Machine-learning estimates, not calculations

When the Be-on-Si substitution adjacent to one Ge atom in place of a host Si atom in 3C-SiC is calculated with ML-estimated HSE06 (remark: shallow levels aren't counted), the transition level above valence band (0/-1) is 0.42 eV. We ran ML-estimated HSE06 on an extra Cr atom between lattice sites as a nearest neighbour of an interstitial Cu atom in hexagonal BN (remark: shallow levels aren't counted) and found that its +3/+2 level relative to the VBM is 0.77 eV. When the N_i defect in the first coordination shell of substitutional Al on the Hf site in monoclinic HfO2 (P21/c) is calculated with surrogate HSE06 (remark: shallow levels aren't counted), the thermodynamic +1/0 level above the valence band is 2.59 eV. When the W_Al-N_i complex in α-Al2O3 is calculated with ML-estimated HSE06 (remark: shallow levels aren't counted), the transition level above valence band (+3/+2) is 1.22 eV. We ran ML-predicted HSE06 on Fe on Zr's site next to In on Zr's site in baddeleyite (ZrO2) (remark: shallow levels aren't counted) and found that its -1/-2 level relative to the VBM is 1.51 eV. When C on Ga's site next to interstitial vanadium (V, which isn't a vacancy) in beta-Ga2O3 (C2/m) is calculated with ML-predicted DFT-HSE06 (remark: shallow levels aren't counted), the (4+/3+) CTL above the VBM is 1.81 eV. We ran surrogate HSE06 on the nearest-neighbour configuration of an empty Al lattice site and a single Cl atom replacing N in w-AlN (remark: shallow levels aren't counted) and found that its thermodynamic +2/+1 level above the valence band is 0.84 eV. We ran surrogate HSE06 hybrid DFT on a pair made of a vanadium interstitial and substitutional N in diamond cubic elemental silicon (Fd-3m, #227) (remark: shallow levels aren't counted) and found that its (+/0) defect level above the top of the valence band is 0.54 eV.